Calculated results with some random noise added

With approximate HSE06 hybrid DFT, we obtain for the fluorine-titanium pair (FO–TiHf) in monoclinic HfO2 (P21/c) a binding energy of the complex (F_O• + Ti_Hf′ -> (F_O–Ti_Hf)×, isolated defects minus complex) of 0.21 eV. With approximate HSE06 hybrid DFT, we obtain for B on Si's site next to O on N's site in Si2N2O (Cmc21) a (+/0) defect level above the top of the valence band of -0.02 eV. With approximate HSE06 hybrid DFT, we obtain for the magnesium-tantalum pair (MgZr–TaZr) in monoclinic ZrO2 a binding energy of the complex (Mg_Zr′′ + Ta_Zr• -> (Mg_Zr–Ta_Zr)′, isolated defects minus complex) of 0.45 eV. With approximate r2SCAN meta-GGA, we obtain for interstitial copper diffusion in zircon-type HfSiO4 (I41/amd) (+1 charge state) a migration barrier height along [0 0 1] of 0.13 eV. With approximate HSE06 hybrid DFT, we obtain for the fluorine-tungsten pair (FO–WHf) in ordered Hf0.5Zr0.5O2 (Pc) (chemically ordered alloy) a binding energy of the complex (F_O• + W_Hf× -> (F_O–W_Hf)•, isolated defects minus complex) of -0.14 eV. With approximate HSE06 hybrid DFT, we obtain for the carbon-sulfur pair (CB–SN) in BN (F-43m) (remark: C_B–S_N(-2) can rearrange into a lower defect; C_B–S_N(-2) has rearranged away from the named sites; C_B–S_N can rearrange into a lower defect) a binding energy of the complex (EF at the CBM, isolated defects minus complex) of 2.11 eV. With approximate HSE06 hybrid DFT, we obtain for the aluminum-oxygen pair (Al_Ga–O_i) in InGaZnO4 (P2/m) (chemically ordered alloy) a binding energy of the complex (EF at the VBM, isolated defects minus complex) of 0.6 eV. With approximate HSE06 hybrid DFT, we obtain for the niobium-vacancy pair (NbTi–VO) in rutile TiO2 (remark: sensitive to the host's soft mode; Nb_Ti–v_O(+3) may not be converged) a binding energy of the complex (Nb_Ti• + V_O•• -> (Nb_Ti–V_O)•••, isolated defects minus complex) of -0.04 eV. Calculations on the titanium-zinc pair (TiAl–ZnAl) in wurtzite AlN (P63mc) with approximate HSE06 hybrid DFT (remark: at or just beyond a band edge in HSE06) yield a (-/2-) defect level above the top of the valence band of 5.82 eV. Calculations on phosphorus on the carbon site next to vanadium on the silicon site in 4H-SiC with approximate HSE06 hybrid DFT (remark: at or just beyond a band edge in HSE06) yield a (0/-) defect level above the top of the valence band of 3.24 eV. Calculations on Ge on Al's site next to La on Al's site in alpha-Al2O3 (R-3c) with approximate HSE06 hybrid DFT yield a (3+/2+) defect level above the top of the valence band of -0.06 eV. Calculations on the aluminum-aluminum pair (AlGa–AlGa) in monoclinic Ga2O3 with approximate HSE06 hybrid DFT yield a binding energy of the complex (neutral pair from neutral constituents, isolated defects minus complex) of 0.38 eV. Calculations on the germanium-germanium pair (GeY–GeY) in cubic Y2O3 with approximate HSE06 hybrid DFT yield a binding energy of the complex (Ge_Y′ + Ge_Y• -> (Ge_Y–Ge_Y)×, isolated defects minus complex) of 1.05 eV. With approximate HSE06 hybrid DFT, we obtain for the arsenic-phosphorus pair (AsSi–PSi) in zinc blende Si0.5Ge0.5 (chemically ordered alloy) (remark: As_Si–P_Si(+1) can rearrange into a lower defect; As_Si–P_Si can rearrange into a lower defect; P_Si(+1) can rearrange into a lower defect) a binding energy of the complex (neutral pair from neutral constituents, isolated defects minus complex) of -0.32 eV. Calculations on the yttrium-vacancy pair (YGe–VO) in α-quartz GeO2 with approximate HSE06 hybrid DFT (remark: the host may rearrange around Y_Ge–v_O(-1)) yield a (+/-) defect level below the bottom of the conduction band of 1.88 eV. With approximate HSE06 hybrid DFT, we obtain for the oxygen-oxygen pair (OF–OF) in fluorite CaF2 a (2+/+) defect level below the bottom of the conduction band of 7.18 eV. Calculations on interstitial copper diffusion in α-quartz SiO2 (P3221) (+1 charge state) with approximate HSE06 hybrid DFT yield a migration barrier height along [0 0 1] of 0.16 eV. Calculations on In on Ga's site next to Si on Ga's site in zinc-blende GaAs (F-43m) with approximate HSE06 hybrid DFT yield a binding energy of the complex (EF at midgap, isolated defects minus complex) of -0.17 eV. Calculations on the cadmium-oxygen pair (CdGa–ON) in α-GaN with approximate HSE06 hybrid DFT yield a binding energy of the complex (Cd_Ga′ + O_N• -> (Cd_Ga–O_N)×, isolated defects minus complex) of 1 eV. Calculations on Mg on Zn's site next to Mg on Zn's site in wurtzite ZnO (P63mc) with approximate HSE06 hybrid DFT yield a binding energy of the complex (Mg_Zn× + Mg_Zn× -> (Mg_Zn–Mg_Zn)×, isolated defects minus complex) of 0.1 eV. With approximate HSE06 hybrid DFT, we obtain for Au on Si's site next to Te on Si's site in diamond cubic Si (Fd-3m) (remark: at or just beyond a band edge in HSE06) a (2+/+) defect level above the top of the valence band of 0.08 eV. Calculations on Al on Si's site next to C on Si's site in β-Si3N4 (P63/m) with approximate HSE06 hybrid DFT (remark: the host may rearrange around Al_Si–C_Si(+1)) yield a (+/0) defect level above the top of the valence band of -0.38 eV. With approximate HSE06 hybrid DFT, we obtain for the phosphorus-vacancy pair (PS–VS) in 2H-MoS2 (P63/mmc) a binding energy of the complex (neutral pair from neutral constituents, isolated defects minus complex) of 0.25 eV. Calculations on O migration by the interstitial mechanism in Ni (Fm-3m) (fcc) with approximate r2SCAN meta-GGA yield an E_mig for 3D diffusion of 0.56 eV.